{"compound": "Li4Ca4Al3Ge", "space_group": "P-4", "method": "ML-r2SCAN", "bulk modulus [GPa]": 32.4}
{"compound": "Ti4Pd2Zn5", "space_group": "P2/m", "method": "ML-r2SCAN", "formation energy [eV per atom]": -0.30}
{"compound": "Cs2CaCdI6(10-13)", "space_group": "P-3m1", "method": "ML-r2SCAN+rVV10", "surface energy [J/m²]": 0.20}
{"compound": "MnNd2S4", "space_group": "Fd-3m", "method": "ML-r2SCAN", "hole mass [m_e]": 1.53}
{"compound": "Zn2SiO4", "space_group": "I-42m", "method": "ML-r2SCANh", "electronic permittivity": 2.93}
{"compound": "film of BaIn on a-HfO2", "method": "ML-r2SCAN", "remark": "a learned potential made the glass", "unrelaxed work of separation [J/m²]": 2.04}
{"compound": "GdVO4", "space_group": "I41/amd", "system": "molybdenum on the vanadium site (Mo_V)", "method": "ML-r2SCAN with HSE06 band edges", "remark": "further charges may be stable", "transition level above valence band (+1/0) [eV]": 3.74}
{"compound": "Ag4CaSe5", "space_group": "I4/m", "method": "ML-r2SCAN", "estimated band gap [eV]": 0.00}
{"compound": "non-crystalline germanium-silicon-tellurium-selenium (33 at.% Ge, 16 at.% Si, 35 at.% Te and 16 at.% Se)", "method": "ML-r2SCAN with HSE06's shift", "remark": "a learned potential made the glass; this method failed a lab check", "estimated Tauc gap [eV]": 0.75}
{"compound": "non-crystalline gallium-antimony-tellurium (14 at.% Ga, 65 at.% Sb and 21 at.% Te)", "method": "ML-r2SCAN", "remark": "a learned potential made the glass", "static dielectric constant": 38.1}
{"compound": "non-crystalline Ta13.6Zr8.5Hf6.3Lu3.2O68.4", "method": "ML-r2SCAN with HSE06's shift", "remark": "a learned potential made the glass; this method failed a lab check", "estimated Tauc gap [eV]": 4.85}
{"compound": "AlVBO4", "space_group": "Imma", "system": "oxygen self-interstitial (O_i)", "method": "ML-r2SCAN with HSE06 band edges", "remark": "further charges may be stable", "transition level above valence band (+1/0) [eV]": 0.56}
{"compound": "AuIn2(111) contact to monolayer Bi2Te3", "method": "ML-r2SCAN+rVV10 with HSE06 band edges", "remark": "this method failed a lab check", "electron barrier [eV]": -0.75}
{"compound": "In2TeSe2", "space_group": "I41md", "system": "for T = 300 K", "method": "ML-r2SCAN+rVV10", "isotopically pure lattice thermal conductivity [W/(m K)]": 1.22}
{"compound": "tellurium in cobalt at 400 K", "method": "ML-r2SCAN", "free energy of segregation to grain boundaries [eV]": -0.88}
{"compound": "orthorhombic ZnCl2(110) with a hexagonal NbSi2(0001) overlayer", "method": "ML-r2SCAN+rVV10 with HSE06 band edges", "remark": "this method failed a lab check", "electron barrier [eV]": 1.89}
{"compound": "P213 CoSi(100) on Pm-3m LaZn(110)", "method": "ML-r2SCAN+rVV10", "remark": "this method failed a lab check", "work of separation [J/m²]": 2.84}
{"compound": "non-crystalline gallium-silicon-arsenic-tellurium-selenium (17 at.% Ga, 27 at.% Si, 7 at.% As, 23 at.% Te and 26 at.% Se)", "method": "an ML model of a learned potential", "density [g/cm³]": 4.18}
{"compound": "LaH2(110)", "space_group": "Fm-3m", "method": "ML-r2SCAN", "surface energy [J/m²]": 0.87}
{"compound": "GdLaO3", "space_group": "Pnma", "method": "ML-BEEF-vdW", "formation energy [eV per atom]": -3.52}
{"compound": "RuPd5P", "space_group": "P4/mmm", "system": "ruthenium diffusion via vacancies, path: the easiest", "method": "ML-r2SCAN on a learned potential's paths", "migration barrier [eV]": 2.04}
{"compound": "InxAl1−xAs (x = 0.4375)/Zn0.125Mg0.875S0.3125Se0.6875 heterostructure grown on Zn0.75Cd0.25Se(001)", "method": "ML-HSE06 + SOC", "remark": "this method failed a lab check", "hole barrier from the first layer into the second [eV]": 1.67}
{"compound": "ZrBe8Fe2Si2", "space_group": "P21/c", "method": "ML-r2SCAN", "bulk modulus [GPa]": 142}
{"compound": "Ru2Ga3", "space_group": "P-4c2", "system": "Ga and Ru on each other's sites, charge: 0", "method": "ML-r2SCAN", "energy to exchange two nearby atoms [eV]": 2.36}